Estimates from a network trained on simulations for real and hypothetical materials (not simulated directly):

hexagonal Mg(0001)/rhombohedral Al₂O₃(0001) by ML-r2SCAN+rVV10 with HSE06 band edges (remark: this method failed a lab check) -> electron barrier 3.81 eV
Ba3SbN (space group P63/mmc), Te on N's site by ML-r2SCAN+rVV10 with HSE06 band edges (remark: further charges may be stable) -> transition level above valence band (0/-1) 1.65 eV
Ge₀.₉₀₆₂₅Si₀.₀₉₃₇₅/Ge₀.₄₃₇₅Si₀.₅₆₂₅ interface grown on Ge(110) by ML-HSE06 with spin–orbit coupling (remark: this method failed a lab check) -> hole barrier from the first layer into the second 0.28 eV
C2/m Al2O3(100) on P4/nbm BaAl2Te4(100) by ML-r2SCAN+rVV10 with HSE06 band edges -> valence offset (film less substrate) -2.34 eV
Ga solute in Cu at 900 K by ML-r2SCAN -> free energy of segregation to grain boundaries -0.22 eV
Y₁₆GeAs₇S₈ (space group P1) by ML-r2SCAN+rVV10 -> shear modulus 57 GPa
LaYIr₂Ga₂ (space group P3̄m1) by ML-r2SCAN -> bulk modulus 110 GPa
Ir₂Si/ZnS(001) metal-semiconductor junction by ML-r2SCAN with HSE06 band edges (remark: this method failed a lab check) -> electron barrier 1.44 eV
amorphous La57Sb34Y9 oxide by an ML model of a learned potential -> density 5.47 g/cm³
NiRuZnAl (space group F-43m), (331) surface by ML-r2SCAN -> work function 4.58 eV
ZrTa₄TiZn₄ (space group P3̄m1) by ML-r2SCAN -> bulk modulus 149 GPa
V₃Ge/α-Ga₂O₃(0001) metal-semiconductor junction by ML-r2SCAN with HSE06 band edges (remark: this method failed a lab check) -> electron barrier 0.41 eV
GaN (space group F-43m), (100) surface by ML-r2SCAN -> adsorption energy of F by r2SCAN -1.15 eV
amorphous SiO2/HfO2 with an oxide layer of 50% Gd and 50% V by ML-r2SCAN (remark: a learned potential made the glass; this method failed a lab check; the HfO2 is largely crystalline) -> threshold shift -0.259 V
LaCoS (space group F4̄3m) by ML-r2SCAN and HSE06 -> electronic permittivity 12.5
Hf₁₄Ta₇MnCo₅Ir₇ (space group I4mm) by ML-r2SCAN -> plasma frequency 3.06 eV
In₀.₁₈₇₅Al₀.₁₂₅Ga₀.₆₈₇₅As/GaSb₀.₈₁₂₅As₀.₁₈₇₅ interface grown on GaAs(001) by ML-HSE06 with spin–orbit coupling (remark: this method failed a lab check) -> electron barrier from the first layer into the second 0.25 eV
cubic LaTe(100)/C-type Lu₂O₃(110) interface by ML-r2SCAN+rVV10 (remark: this method failed a lab check) -> work of separation 0.90 J/m²
Hf solute in Al at 400 K by ML-r2SCAN -> free energy of segregation to grain boundaries -0.35 eV
VRh₃/InAlAs₂(110) metal-semiconductor junction by ML-r2SCAN -> interface energy 0.49 J/m²
CuSbTe (space group P3̄m1) by ML-r2SCAN -> shear modulus 15.7 GPa
Mg2Pd8P (space group P4/mmm) by ML-r2SCAN -> plasma frequency 4.25 eV
Ca₆Al₂₂Zn₃Ge₃P₃₂ (space group C2/c), neutral point defect V_P, P-rich by ML-r2SCAN -> formation energy 2.40 eV
CdW₆Se₈ (space group R3̄) by ML-r2SCAN -> formation energy -0.39 eV/atom